Rough figures, taken from calculations and perturbed at random

According to approximate HSE06, Se_Si-S_Si in diamond cubic elemental silicon in Fd3̄m has an E_bind for S_Si[+] + Se_Si[+] → (S_Si–Se_Si)[2+] (energy released on pairing) of 1.43 eV.
According to approximate HSE06, P_C-Cl_C in 4H-carborundum in P6₃mc (remark: Cl_C–P_C(+4) may not be converged) has an E_bind for Cl_C[3+] + P_C[+] → (Cl_C–P_C)[4+] (energy released on pairing) of -1.33 eV.
At the approximate HSE06 level, Hᵢ-F_O in monoclinic hafnium(IV) oxide in P2₁/c shows an E_bind for Fermi energy at mid-gap (energy released on pairing) of -0.01 eV.
According to approximate HSE06, Hᵢ-La_Al in alpha-aluminum(III) oxide in R3̄c has an E_bind for La_Al[+] + Hᵢ[+] → (La_Al–Hᵢ)[2+] (energy released on pairing) of 0.27 eV.
According to approximate HSE06, P on Si's site next to P on Si's site in zinc-blende SiGe in F-43m (an ordered alloy) (remark: P_Si–P_Si(0) can rearrange into a lower defect; P_Si–P_Si can rearrange into a lower defect; at or just beyond a band edge in HSE06) has a (+/0) CTL above the VBM of 0.73 eV.
According to approximate HSE06, Hf_Si-Ge_Si in β-trisilicon tetranitride in P6₃/m has an E_bind for neutral defects (energy released on pairing) of -0.16 eV.
According to approximate HSE06, Hᵢ-Vac_O in indium gallium zinc oxide in P2/m (ordered arrangement of the alloy atoms) has an E_bind for neutral defects (energy released on pairing) of 0.65 eV.
At the approximate HSE06 level, Li_Al-Ca_Al in wurtzite aluminium nitride in P6₃mc (remark: the host may rearrange around Ca_Al–Li_Al(+2); the host may rearrange around Ca_Al–Li_Al(+1)) shows a (2+/+) CTL above the VBM of 0.07 eV.
According to approximate HSE06, Gaᵢ in monoclinic gallium sesquioxide has a (3+/+) CTL above the VBM of 3.8 eV.
According to approximate HSE06, Fe on Ga's site next to interstitial Ga in wurtzite GaN in P63mc (remark: Fe_Ga–Ga_i(+3) has rearranged away from the named sites; Fe_Ga–Ga_i(+2) has rearranged away from the named sites) has a (3+/2+) CTL above the VBM of 0.49 eV.
At the approximate HSE06 level, C on O's site next to W on In's site in bixbyite In2O3 in Ia-3 (remark: a level of C_O–W_In may be missing) shows a (3+/+) CTL above the VBM of 1.56 eV.
According to approximate HSE06, Al on Zr's site next to a vacancy of O in HfZrO4 in Pc (an ordered alloy) has an E_bind for Al_Zr[−] + Vac_O[+] → (Al_Zr–Vac_O)[0] (energy released on pairing) of 0.65 eV.
According to approximate r2SCAN, migration of the Al interstitial in bixbyite yttrium sesquioxide (q = +3) has a 3D migration barrier of 1.81 eV.
According to approximate HSE06, migration of the Ge interstitial in monoclinic zirconium(IV) oxide (q = 0) has a (1 0 0) in-plane migration barrier of 2.69 eV.
According to approximate r2SCAN, H migration by the interstitial mechanism in LiTaO3 in R3c (rhombohedral, charge +1) has a migration energy (E_m) parallel to [1 1̄ 1̄] of 0.62 eV.
According to approximate r2SCAN, migration of the Na interstitial in rutile germanium(IV) oxide (q = +1) has a migration energy (E_m) parallel to [0 0 1] of 0.01 eV.